Estimates, from a fitted model

Columns: ML-estimated band gap [eV]; ML-estimated formation enthalpy [eV/atom]
CoMgS3O8: 3.87, -1.7
KGdSi0.05Ge0.95S4: 3.35, -1.5
Cs1.94Tl0.06AgBr2I: 3.34, -1.5
Mo0.95Hf0.05Te4Br: 0.74, -0.25
In2Te2O7: 3.75, -1.5
Tl0.9In0.8Sn0.1Se2: 1.72, -0.54
CaMn0.8Fe1.2As2: 0.26, -0.65
Ta3SBr7: 1.06, -1.1
K2AgIO2 (space group Pnma, No. 62): 2.53, -1.2
Cr1.2Al0.8Hg2H2O9: 2.35, -1.3
SrPtO3 (space group Cmcm, No. 63): 1.79, -1.8
Cs2Al0.2Ga1.8Se5: 2.24, -1.1
Sr0.95Sn0.05F2 (space group Fm-3m, No. 225): 9.02, -4.1
Na2TiO3: 4.18, -2.7
Mn2Bi2O7: 1.15, -1.6
Sr3Nb0.12Ta1.88CoO9: 2.79, -3.1